# Values estimated by a neural network for known or invented materials (not first-principles results)

[ML-r2SCAN with HSE06 band edges] magnesium copper oxide (MgCuO₂) [P3m1], Mg vacancy (V_Mg), under the most favorable growth conditions for the defect (remark: further charges may be stable): defect formation energy at mid-gap = 2.13 eV
[ML-r²SCAN] amorphous SiO₂/HfO₂ with a mixed-oxide dipole layer (50% Mg, 50% Zr) (remark: a learned potential made the glass; this method failed a lab check; the HfO2 is largely crystalline): V_th shift = -0.186 V
[ML-r²SCAN] Y-V-Mo compound Y₂V₃Mo [R3̄m]: modulus of rigidity = 29.3 GPa
[ML-r2SCAN+rVV10 with HSE06 band edges] Zn(0001) on CdF2(110) (fluorite structure): n-type barrier height = 0.51 eV